Estimates, from a fitted model

For each compound: ML-estimated bandgap [electronvolts]; ML-estimated formation energy [eV/atom]; ML-estimated Debye temperature [kelvins]
Sn2SbS1.97Se0.03I3 (space group Cmcm): 1.59, -0.40, 150
K3Cs(WO4)2: 5.41, -2.35, 200
Ta1.9V0.1PdS6: 0.76, -0.90, 240
InSnAsTe: 0.19, -0.26, 180
Cs7TbTi2Br6Cl12: 2.47, -2.11, 140
Ca2.97Ba0.03In2V4O16: 2.84, -2.63, 420
La2MgS4: 2.87, -2.24, 290
AgAl0.5Ga0.5Te2: 1.69, -0.38, 180
Li2Al2SiS6 (space group Cc): 4.43, -1.31, 380
Ca3P2(SO4)4: 6.61, -2.28, 380
BaPd3O4: 0.41, -1.26, 350
CsAl0.06Zn4In4.94Te12: 1.62, -0.54, 160
Cd3O2H2: 2.04, -0.71, 220
Sn0.5Ca0.5Se: 1.07, -1.31, 240
Gd4GaInS9: 2.67, -1.82, 270
Ge0.41Sr0.59S: 2.35, -1.52, 270
La0.8Gd0.2NbO4 (space group C2/c): 4.57, -3.42, 380
AgSmTe2: 1.11, -1.06, 180
Ag2Nb4Se4O19: 3.03, -1.75, 350
GaAs2H15C5Cl4 (space group P21/c): 4.38, -0.24, 200
SrTe0.2Se0.8: 3.66, -2.26, 240
Sr3S3IO8: 4.80, -2.31, 290
Ti6Cu6H12O24: 2.78, -1.85, 490
Cs2O0.8S0.2: 1.87, -1.20, 110
PRuSe: 1.10, -0.59, 490
Ba4Ga2Te2S5 (space group P4/mbm): 2.32, -1.79, 220
GeAgHgCuS4: 1.42, -0.34, 230
Rb5YZnW2S11: 2.46, -1.28, 190
Mn2N2O7: 3.79, -0.95, 330
LaErV2O8: 3.45, -3.17, 380
Zn2GeTeSe3: 1.70, -0.57, 230
Ca3P3ClO10: 7.25, -3.05, 490